Estimates, from a fitted model

Columns: ML-estimated band gap [eV]; ML-estimated Debye temperature Θ_D [K]
Rb₂SnAl₃S₆: 3.08, 226
BaNa₂Sn₀.₉₆Si₀.₀₄S₄: 3.24, 233
Ca₂Mg₂Bi₄O₁₀: 3.17, 299
P-1 CsTaH4O5: 4.74, 232
Li2ZrPbO4: 3.51, 371
Hf0.3Zr0.7SiTe4: 0.68, 181
Rh₈Ag₂O₁₃: 1.42, 334
K₂AgPS₄: 2.79, 209
BiI₂.₉₁Br₀.₀₉: 1.80, 107
Bi₂Te₂Se₀.₉₇S₀.₀₃: 0.27, 165
Rb2CdSb4S8: 2.01, 181
Er₁.₉₂Gd₀.₀₈W₃O₁₂: 4.04, 304
BiZnPO: 0.75, 205
Mo2NBr2: 1.38, 205
EuCrCuS3: 1.32, 288
ordered Zn₀.₂₅Cd₀.₇₅Te: 1.63, 173
CH₅Sb₂SnBr₃: 1.99, 144
Rb₀.₉₇Na₀.₀₃ZnH₂Se₂BrO₆: 4.60, 236
Cs₄SrSn₃S₉: 2.79, 163
Li2La2O5: 4.41, 410
AlTl₂C₅N₆O: 4.43, 189
LaOBr₀.₆I₀.₄: 5.00, 222
Cs₄HgSe₃.₈₄Sb₀.₁₆HO₀.₅: 1.79, 114
ZrSe1.3O0.7: 1.70, 287